{"compound": "bismuth oxychloride monolayer/cobalt(10-10) interface", "method": "ML-r2SCAN+rVV10", "unrelaxed W_sep [J/m^2]": 0.54}
{"compound": "amorphous alumina with a GaY overlayer", "method": "ML-r2SCAN", "remark": "a learned potential made the glass; this method failed a lab check", "gate electrode EWF [eV]": 3.41}
{"compound": "iridium(001) on N-terminated ditantalum nitride (−12−11) (ε-Fe2N type)", "method": "ML-r2SCAN+rVV10", "remark": "this method failed a lab check", "ideal work of separation [J/m^2]": 4.91}
{"compound": "CaTh2Al2Ga", "space_group": "C2/c", "method": "ML-r2SCAN", "ρ(300 K) [micro-ohm cm]": 105}
{"compound": "Sr2Sc2O5", "space_group": "P4/mmm", "method": "ML-HSE06", "ion-clamped dielectric constant": 3.67}
{"compound": "amorphous Ni51Zr19Al16Na14 oxide", "method": "ML-r2SCAN", "remark": "a learned potential made the glass", "static dielectric constant ε0": 13.0}
{"compound": "Zr6Cu2AuN", "space_group": "P21/c", "method": "ML-r2SCAN", "free-carrier plasma frequency [eV]": 1.95}
{"compound": "interface of HgxCd1−xSe (x = 0.5625) with zinc telluride grown on GaSb(110)", "method": "ML-HSE06 + SOC", "remark": "this method failed a lab check", "valence band lineup (first layer measured from the second layer) [eV]": -0.36}
{"compound": "V4MnMg3", "space_group": "P4/mmm", "method": "ML-r2SCAN", "heat of formation [eV atom⁻¹]": 0.05}
{"compound": "KAlIn5Ir2O10", "space_group": "Pmm2", "method": "ML-r2SCAN", "G-modulus [GPa]": 54}
{"compound": "Pt4CuZn5", "space_group": "P4/mmm", "system": "Cu and Zn on each other's sites, charge: 0", "method": "ML-r2SCAN", "E_f (close antisite pair) [eV]": 0.04}
{"compound": "GeSeS", "space_group": "P21/c", "system": "Se-site vacancy (V_Se)", "method": "ML-r2SCAN+rVV10 with HSE06 band edges", "remark": "further charges may be stable", "trap level Et − Ev (-/0) [eV]": 1.97}